A fitted model's guesses for known or invented materials:

The (21-34) surface of LiAsO2 (No. 148) (from the bulk band edges) was studied in ML-DFT-HSE06, where its ionization energy equals 6.3 eV.
Within ML-DFT-r2SCAN, the (1 0 2) surface of Mg2PbSiP4 (No. 82) (from the bulk band edges) is found to have an ionization energy of 5.5 eV.
The (10-12) surface of ScInWO6 (No. 163) (from the bulk band edges) was studied in ML-DFT-r2SCAN, where its ionization energy equals 7.8 eV.
The (1 0 0) surface of BiAlS3 (No. 11) (from the bulk band edges) was studied in ML-r²SCAN+rVV10, where its ionization energy equals 6.0 eV.
The (001) surface of Li6BeO4 (Pmmn) (from the bulk band edges) was studied in ML-DFT-r2SCAN, where its ionization energy equals 4.4 eV.
The (1 0 1) surface of PbSn6GeS8 (No. 6) (from the bulk band edges) was studied in ML-DFT-HSE06, where its ionization energy equals 5.0 eV.
The (0 1 1) surface of Ho2Te3 (No. 70) (from the bulk band edges) was studied in ML-DFT-HSE06 (remark: 4f levels left out), where its ionization energy equals 5.4 eV.
The (2 1 -1) surface of In7CoO12 (No. 15) (from the bulk band edges) was studied in ML-DFT-HSE06, where its ionization energy equals 7.4 eV.
The (1 0 1) surface of RbPuBr6 (No. 12) (from the bulk band edges) was studied in ML-r²SCAN+rVV10, where its ionization energy equals 6.9 eV.
The (1 1 2) surface of GaPO4 (No. 63) (from the bulk band edges) was studied in ML-DFT-r2SCAN, where its ionization energy equals 8.6 eV.
Within ML-DFT-HSE06, the (0 1 0) surface of C6H4Cl2N2O2 (No. 14) (from the bulk band edges) is found to have an ionization energy of 6.6 eV.
Within ML-DFT-HSE06, the (310) surface of Sr7Ca3Be3O13 (P-1) (from the bulk band edges) is found to have an ionization energy of 4.6 eV.